Neural-network predictions for known or invented materials.

ZnBaTiO(PO$_4$)$_2$ (space group #62) by ML-r2SCAN+U => hole mass 4.7 m_e